Crystal; Method; Remark; Static dielectric constant
a-Hf₀.₆₅Zr₀.₃₅O₁.₁₅N₀.₅₆₇; ML-r2SCAN; a learned potential made the glass; 25.1
amorphous Ge52Al19S24Te5; ML-r2SCAN; a learned potential made the glass; 16.9
amorphous Hf44Zr31Mg25 oxide; ML-r2SCAN; a learned potential made the glass; 19.3
amorphous Ni60Y33Sr7 oxide; ML-r2SCAN; a learned potential made the glass; 15.2
amorphous 41.2Bi₂O₃·26.9B₂O₃·31.9BaO; ML-r2SCAN; a learned potential made the glass; 16.3
amorphous 46ZrO₂·19TeO₂·18SiO₂·17HfO₂; ML-r2SCAN; a learned potential made the glass; 16.1
amorphous 44.6Ga₂O₃·20.7Y₂O₃·34.7SnO₂; ML-r2SCAN; a learned potential made the glass; 14.0
amorphous 68.1In₂O₃·18.5ZnO·13.4WO₃; ML-r2SCAN; a learned potential made the glass; 17.2